Mn2(AsO4)(OH) (P-1), As and Mn on each other's sites, charge: 0
functional: ML-r²SCAN
energy to exchange two nearby atoms: 2.64 eV